These calculated values have been blurred a little, so none is exact

Crystal  System  Functional  E_bind (positive = bound) for neutral pair from neutral constituents [eV]
GaN  lithium–indium defect pair (LiGa–InGa)  approximate HSE06 hybrid DFT  0.19